Neural-network predictions for materials that may not exist.

## Au3 Sn2 Te2 (space group C2/m, no. 12)
ML-r²SCAN+rVV10 results
Poisson ratio (ν): 0.381

## Fe2 Hf2 Rh1 Sb1 Sc2 (space group Cmcm, no. 63)
ML-DFT-r2SCAN results
T<sub>vis</sub> of a 10 nm film: 23.4 %

## Au2 Ba1 F8 (space group P-31c, no. 163)
ML-DFT-r2SCAN results
average volume per atom: 17.3 A^3/atom

## Ca2 Ni1 Pt3 Si4 (space group P-4m2, no. 115)
ML-DFT-r2SCAN results
Pugh's ductility index (B/G): 3.24

## Ni3 O4 (space group P2<sub>1</sub>/c, no. 14)
ML-DFT-r2SCAN results
average volume per atom: 9.40 A^3/atom

## Cu3 H22 Hg14 O16 Se2 (space group P-1, no. 2)
ML-r²SCAN+rVV10 results
magnon band width: 19.6 meV

## Cs1 H2 O4 V1 (space group P2<sub>1</sub>, no. 4)
ML-DFT-r2SCAN results
polaron binding energy E<sub>pol</sub> (electron): 360 meV

## CaY2F8 (space group C2/c)
ML-DFT-r2SCAN results
conduction-band density-of-states effective mass: 1.07 m0

## potassium disilicate (space group Pnna, no. 52), calculated at 300 K
ML-DFT-r2SCAN results
90% thermal conductivity accumulation frequency: 555 cm⁻¹

## O8 Pb1 Ti1 Zr2 (space group I-42m, no. 121)
ML-r²SCAN+U results
c-axis hole effective mass: 3.3 m0

## Ge3 Nb4 (space group C2/c, no. 15)
ML-DFT-r2SCAN results
elastic constant C<sub>13</sub>: 109 GPa

## In1 Mo1 O6 Sc1 (space group P-31c, no. 163)
ML-DFT-r2SCAN results
estimated band gap in the presence of spin-orbit coupling: 2.25 eV

## Mg4 O12 Po1 Te3 (space group I4mm, no. 107)
ML-DFT-r2SCAN results
ω<sub>LO</sub>,max: 778 cm⁻¹

## Na2Pd2In (space group P-3m1)
ML-r²SCAN+rVV10 results
DOS(E<sub>F</sub>): 0.392 per eV per atom

## Ca1 O6 V1 Y2 (space group P1, no. 1)
ML-r²SCAN+U results
energy separation to the next conduction band of the same spin: 0.06 eV

## Ba2 Cd1 F6 (space group Immm, no. 71)
ML-DFT-HSE06 results
estimated minimum vertical band gap in the presence of SOC: 6.95 eV

## VPd6Ag (space group P4/mmm)
ML-DFT-r2SCAN results
formation energy per atom including spin-orbit coupling: -0.19 eV per atom

## TlBH9C7O5 (space group P63mc)
ML-r²SCAN+rVV10 results
Poisson ratio (ν): 0.324

## Ga7S10 (space group R32)
ML-r²SCAN+rVV10 and r²SCAN results
max. e31,f (clamped film): 0.092 C/m2

## Fe9 Nd1 Y2 (space group R-3m, no. 166)
ML-DFT-r2SCAN results
remark: 4f moments left out
spin polarization of the current: 46 %

## Pd1 Rh5 V2 (space group Pbam, no. 55)
ML-DFT-r2SCAN results
minimum principal-axis bare plasma energy ħω_p,min: 4.36 eV

## Li2Y2Mn2TeO10 (space group P21/c), at 300 K
ML-DFT-r2SCAN results
κ<sub>L</sub>,c: 3.9 W/m·K

## La4 Sc1 Se5 (space group I4/mmm, no. 139)
ML-r²SCAN+rVV10 results
minimum principal-axis bare plasma energy ħω_p,min: 3.84 eV

## NaTbP2O7 (space group P21/c)
ML-DFT-r2SCAN results
energy distance from the lowest conduction band to the next: 0.75 eV